# Properties predicted by machine learning

an ML model of the study of a defect (r2SCAN, against HSE06's band edges, with one trapped carrier's self-interaction removed) run on strontium iridium tantalum oxide Sr2IrTaO6 [#14], vanadium replacing Sr (remark: further charges may be stable) finished: defect formation energy at mid-gap under the most favorable growth conditions = 3.28 eV
an ML model of the study of a defect (r2SCAN+rVV10, against HSE06's band edges) run on bismuth telluride Bi2Te3 [#12], H in an interstitial position (H_i) (remark: further charges may be stable) finished: defect formation energy at mid-gap under the most favorable growth conditions = 1.14 eV
ML-r2SCAN+rVV10 with HSE06 band edges run on Sb4Te3Se3 [#8], vacancy on the Te sublattice (V_Te), in the growth that favours it most (remark: further charges may be stable) finished: formation energy for E_F in the middle of the band gap = 1.16 eV
ML-r2SCAN with HSE06 band edges run on scandium lanthanum oxide Sc4La2O9 [#165], La self-interstitial (La_i), in the growth that favours it most (remark: further charges may be stable) finished: formation energy for E_F in the middle of the band gap = 0.82 eV
ML-r2SCAN with HSE06 band edges run on CaSiO3 [P-1], Fe on O's site, in the growth that favours it most (remark: further charges may be stable) finished: formation energy for E_F in the middle of the band gap = 2.76 eV
ML-r2SCAN with HSE06 band edges run on scheelite CaCrO4, vacancy on the O sublattice (V_O), in the growth that favours it most (remark: further charges may be stable) finished: formation energy for E_F in the middle of the band gap = 0.54 eV
ML-r2SCAN with HSE06 band edges run on sodium titanium oxide Na4Ti5O12 [#12], O self-interstitial (O_i), in the growth that favours it most (remark: further charges may be stable) finished: formation energy for E_F in the middle of the band gap = 1.67 eV
an ML model of the study of a defect (r2SCAN, against HSE06's band edges) run on Si [Fd-3m], interstitial H (remark: further charges may be stable) finished: defect formation energy at mid-gap under the most favorable growth conditions = 2.14 eV